# Neural-network predictions for known or invented materials (not calculations)

LaYO₃/KNb₀.₂₅Ta₀.₇₅O₃ heterostructure, (001) orientation, at the in-plane lattice constant of PbHf₀.₂₅Sn₀.₇₅O₃
functional: an ML model of a dielectric-dependent hybrid + spin-orbit coupling
remark: this method failed a lab check
hole barrier from the first layer into the second: -0.24 eV

NaSbO3/CaHfO3 on SrHf0.25Ti0.75O3(001)
functional: an ML model of a dielectric-dependent hybrid + spin-orbit coupling
remark: this method failed a lab check
hole barrier from the first layer into the second: -0.44 eV